Estimated by a model fitted to DFT

BaMg2Bi2 (0001) with a Nb3Ge (111) overlayer
functional: ML-predicted r²SCAN+rVV10
remark: this method failed a lab check: work of separation
ideal work of separation (W_sep): 1.87 J/m²

interface between Ga (010) and VC (110)
functional: ML-predicted r²SCAN+rVV10
remark: this method has passed no lab check, and failed one on pairs that react
separation work: 2.97 J/m²

PtSb (10-10) with a TiSi2 (010) [Fddd] overlayer
functional: ML-predicted r²SCAN+rVV10
ideal work of separation (W_sep): 1.91 J/m²

cubic C (110) with a Lu2O3 (110) overlayer
functional: ML-predicted r²SCAN+rVV10
ideal work of separation (W_sep): 1.45 J/m²

GdNbO4 (110) with a NiTe2 (0001) overlayer
functional: ML-predicted r²SCAN+rVV10
remark: this method failed a lab check: work of separation
ideal work of separation (W_sep): 0.4 J/m²

interface between Mg (0001) and quartz-structured SiO2 (0001)
functional: ML-predicted r²SCAN+rVV10
remark: this method failed a lab check: a work of adhesion's change between two substrates
separation work: 0.19 J/m²

AgAuF4 (100) with a cubic PbTiO3 (110) overlayer
functional: ML-predicted r²SCAN+rVV10
ideal work of separation (W_sep): 0.72 J/m²

AlAs (111)A with a LuPd (111) overlayer
functional: ML-predicted r²SCAN+rVV10
remark: this method failed a lab check: work of separation
ideal work of separation (W_sep): 2.14 J/m²

Hf3Te2 (001) with a TaC (100) overlayer
functional: ML-predicted r²SCAN+rVV10
ideal work of separation (W_sep): 0.7 J/m²

LiC (011) with a ZrN (100) overlayer
functional: ML-predicted r²SCAN+rVV10
remark: this method failed a lab check: work of separation
ideal work of separation (W_sep): 1.51 J/m²

NbSe2 (0001) with a SmRh (111) overlayer
functional: ML-predicted r²SCAN+rVV10
ideal work of separation (W_sep): 2.18 J/m²

Ta3B2 (100) with a PrMg (110) overlayer
functional: ML-predicted r²SCAN+rVV10
ideal work of separation (W_sep): 3.02 J/m²

PbTe (110) with a HfMo2 (110) overlayer
functional: ML-predicted r²SCAN+rVV10
remark: this method failed a lab check: work of separation
ideal work of separation (W_sep): 2.13 J/m²

LaOF (100) with a SrCl2 (110) overlayer
functional: ML-predicted r²SCAN+rVV10
ideal work of separation (W_sep): 0.74 J/m²

Amm2 BaTiO3(100) on Pbca PdSe2(001)
functional: ML-predicted r²SCAN+rVV10
ideal work of separation (W_sep): 0.63 J/m²

Sr3Ti2O7 (001) with a Ru (0001) overlayer
functional: ML-predicted r²SCAN+rVV10
remark: this method failed a lab check: work of separation
ideal work of separation (W_sep): 0.99 J/m²

YZn (100) with a Pt (111) overlayer
functional: ML-predicted r²SCAN+rVV10
ideal work of separation (W_sep): 5.03 J/m²

CaPtF6 (11-20) with a V2GaC (0001) overlayer
functional: ML-predicted r²SCAN+rVV10
remark: this method failed a lab check: work of separation
ideal work of separation (W_sep): 5.13 J/m²

I4/m Zr5Te4(100) on Cc Ga2Se3(010)
functional: ML-predicted r²SCAN+rVV10
remark: this method failed a lab check: work of separation
ideal work of separation (W_sep): 1.14 J/m²

interface between Li (110) and BiOCl (001)
functional: ML-predicted r²SCAN+rVV10
remark: this method failed a lab check: a work of adhesion's change between two substrates
separation work: 0.92 J/m²

R-3m Y2C(10-14) on P63/mmc BaAgSb(0001)
functional: ML-predicted r²SCAN+rVV10
remark: this method failed a lab check: work of separation
ideal work of separation (W_sep): 0.54 J/m²

NbSe2 (0001) with a Hf2Te (001) overlayer
functional: ML-predicted r²SCAN+rVV10
ideal work of separation (W_sep): 1.05 J/m²

Mg2V2O7 (001) with a TaP (001) overlayer
functional: ML-predicted r²SCAN+rVV10
remark: this method failed a lab check: work of separation
ideal work of separation (W_sep): 2.7 J/m²

SrS2 (100) with an IrGe4 (10-10) overlayer
functional: ML-predicted r²SCAN+rVV10
remark: this method failed a lab check: work of separation
ideal work of separation (W_sep): 1.11 J/m²